Formula  Space group  Functional  Electron work function [eV]
Hf<sub>2</sub>GaCd (10-1)  P2<sub>1</sub>/c  ML-r²SCAN  4.09